# Neural-network predictions for possibly hypothetical materials

We ran ML-r²SCAN + SOC on MnAl2NiSeF12 (No. 69) and found that its valence-band spin-splitting coefficient α is 0.0000 eV Å.
When BaMgNi2O6 (No. 148) (at T = 300 K) is calculated with ML-r²SCAN+rVV10, the κ_lat (grain size 100 nm) is 10.1 W m⁻¹ K⁻¹.
When CaPtIrO6 (P-31c) is calculated with ML-DFT (r2SCAN), the single-crystal elastic constant C44 is 48.7 GPa.
When TiPd8Zr2 (No. 12) is calculated with ML-DFT (r2SCAN), the Im ε_inter at ħω = 2 eV is 24.6.
When AcCu2S2 (No. 139) is calculated with ML-DFT (r2SCAN), the visible transmittance T_vis at a film thickness of 10 nm is 59.2 %.
We ran ML-DFT (r2SCAN) on AgY4S3 (P63/mmc) and found that its Debye temperature is 313 K.
We ran ML-r²SCAN+rVV10 on Na17NbHg3Te8SeS (No. 25) (at T = 300 K) and found that its median speed of heat-carrying phonons is 1.44 km s⁻¹.
We ran ML-DFT (r2SCAN) on InSc2N3 (No. 9) (at T = 300 K) and found that its wavenumber below which vibrational modes carry 90% of the heat current is 171 cm⁻¹.
When ZnBiS2Br (C2/m) is calculated with ML-hybrid DFT (HSE06), the optical anisotropy Δn is 0.441.
We ran ML-DFT (r2SCAN) on GaGeCO6 (No. 2) and found that its r2SCAN gap without SOC is 3.06 eV.
When Dy2Au2In (No. 127) is calculated with ML-DFT (r2SCAN), the single-crystal elastic constant C33 is 113 GPa.
We ran ML-r²SCAN+rVV10 shifted to the HSE06 gap on Cs2Rb2OBr2 (I4/mmm) and found that its n_⊥c (λ = 589 nm) is 1.68.
When Ga3Cu2 (No. 123) is calculated with ML-DFT (r2SCAN), the average interband ε₂ between 800 and 2500 nm is 46.2.
When MgZnCdTe3 (No. 42) is calculated with ML-DFT (r2SCAN), the incompressibility K is 41 GPa.
When CuMnF4 (No. 14) is calculated with ML-r²SCAN+U, the largest gap in the phonon spectrum is 5 cm⁻¹.
We ran ML-r²SCAN+rVV10 on Sc2TeI4 (Im-3m) and found that its v_m is 1.81 km s⁻¹.